# Predictions of a model fitted to DFT (not calculations)

formula  space group  theory  remark  predicted least direct gap [eV]
Rb₂Ag₂TiSeS₃  P1, #1  ML-HSE  -  2.9
CsAtBr₂  P2/c, #13  ML-r2SCAN+rVV10  -  2.1
NaCdF₃  P6₃22, #182  ML-HSE  -  5.9
PbFCl-type NdSF  -  ML-HSE  4f levels left out  2.1
B₂CS  I-42d, #122  ML-HSE  -  2.3
K₂TiPoS₂  Cmcm, #63  ML-HSE  -  1.3
Zn₃Cd₃In₂Ag₂Se₁₀  P2, #3  ML-HSE  -  1.3
cesium hydroselenide  Pnna, #52  ML-HSE  -  3.9
BeGeSeS  Pmc2₁, #26  ML-HSE  -  1.8
K3Rb3Y2Cr4S12  P21  ML-r²SCAN  -  1.3
LiRhS4  P21/c  ML-HSE  -  1.7
barium superoxide  P-1, #2  ML-PBE0  -  2.8